A fitted model's guesses for known or invented materials (not first-principles results)

ML-r2SCAN+U predicts that NiInNbF₆ in C2/c has a predicted gap slope with log volume of 1.20 eV.

ML-r2SCAN gives Pb₄ZrSb₃O₁₃ in R3m a sunlight absorbed by an opaque piece of 80.5 %.